Machine-learning estimates, not calculations

Task: estimate the ML-predicted HSE06 result for Ca on the Al sublattice directly beside the Se-on-O substitution in θ-Al2O3 (remark: shallow levels aren't counted).
Answer: +3/+2 charge-state transition energy above the VBM 0.93 eV

Task: estimate the estimated HSE06 result for a complex of Bi on the C sublattice and a single C interstitial at nearest-neighbour separation in C (Fd-3m) (remark: shallow levels aren't counted).
Answer: thermodynamic +1/0 level above the valence band 2.11 eV

Q: What does ML-HSE06 give for Al on the B site paired with Re on the B site in h-BN (P63/mmc) (remark: shallow levels aren't counted)?
A: The thermodynamic charge transition level (0/-1) from the valence band is 4.46 eV.

Q: What does ML-estimated HSE06 give for Cr on Si's site next to Pd on Si's site in diamond cubic Si (Fd-3m) (remark: shallow levels aren't counted)?
A: The position of the +2/+1 level above the VBM is 0.14 eV.

Q: What does ML-predicted HSE06 give for a complex of F at an interstitial site and one Ba atom in place of a host Zr atom at nearest-neighbour separation in monoclinic ZrO2 (remark: shallow levels aren't counted)?
A: The ε(-1/-3) above the valence band maximum is 2.28 eV.

Task: estimate the surrogate HSE06 result for F at an interstitial site with one C atom in an interstitial position as its nearest neighbour in 3C-SiC (F-43m) (remark: shallow levels aren't counted).
Answer: ε(+3/+1) above the valence band maximum 0.37 eV

Q: What does ML-estimated HSE06 give for the S-on-F substitution and B substituting for Ca on neighbouring sites in fluorite CaF2 (remark: shallow levels aren't counted)?
A: The thermodynamic charge transition level (+1/0) from the valence band is 3.86 eV.

Task: estimate the estimated HSE06 result for the W_La-C_i complex in hexagonal La2O3 (remark: shallow levels aren't counted).
Answer: energy of the +5/+3 transition above the valence band top 2.45 eV

Task: estimate the ML-estimated HSE06 result for the Al-on-Ga substitution with P on the O sublattice as its nearest neighbour in β-Ga2O3 (remark: shallow levels aren't counted).
Answer: ε(+5/+3) − E_V 1.42 eV

Task: estimate the ML-predicted HSE06 result for the Be_i-Co_i complex in hexagonal GaN (remark: shallow levels aren't counted).
Answer: +4/+3 charge-state transition energy above the VBM 0.65 eV

Task: estimate the ML-predicted HSE06 result for Ag occupying one Ge site in the first coordination shell of substitutional Cu on the Ge site in rutile GeO2 (remark: shallow levels aren't counted).
Answer: -1/-2 level, VBM-referenced 1.37 eV

Q: What does ML-predicted HSE06 give for the Ba_Al-Li_Al pair in zinc-blende AlAs (remark: shallow levels aren't counted)?
A: The thermodynamic +1/0 level above the valence band is 0.4 eV.

Task: estimate the surrogate HSE06 result for a complex of a single N atom replacing O and Na at an interstitial site at nearest-neighbour separation in monoclinic HfO2 (P21/c) (remark: shallow levels aren't counted).
Answer: thermodynamic charge transition level (0/-2) from the valence band 5.68 eV

Q: What does estimated hybrid DFT (HSE06) give for K on Sn's site next to interstitial vanadium (V, which isn't a vacancy) in rutile SnO2 (P42/mnm) (remark: shallow levels aren't counted)?
A: The (+/2+) level relative to the valence band maximum is 0.25 eV.